Estimated by a model fitted to DFT

ML-predicted HSE06 predicts that a vacant Zr site with I occupying one O site as its nearest neighbour in HfZrO4 in Pc (an ordered alloy) (remark: shallow levels aren't counted) has a transition level above valence band (+3/+1) of 1.47 eV. ML-HSE06 predicts that a nearest-neighbor pair of Y substituting for Si and substitutional Hf on the Si sublattice in α-quartz SiO2 (remark: shallow levels aren't counted) has a thermodynamic 0/-1 level above the valence band of 2.44 eV. estimated HSE06 predicts that interstitial C [0] in GeO2 in P3121 (α-quartz) has a migration barrier of 2.3 eV. ML-predicted HSE06 gives a K_i interstitial paired with an oxygen interstitial in monoclinic ZrO2 (remark: shallow levels aren't counted) a thermodynamic +2/+1 level above the valence band of 0.71 eV.